{"formula": "orthorhombic In3Cu2Fe intermetallic", "sg": "#65", "xc": "ML-r2SCAN", "imaginary dielectric function ε_2 (interband only) at 2 eV": 26}